These calculated values have been blurred a little, so none is exact

Q: What does approximate HSE06 give for the 1NN complex of one Se atom in place of a host Si atom with Au at a site normally held by Si in Si-I?
A: The transition level below conduction band (+2/+1) is 1.35 eV.